Output of a DFT surrogate for known or invented materials (not calculations)

ZnAl2P2S (Imm2) by ML-r2SCAN+rVV10 -> formation energy -0.8 eV per atom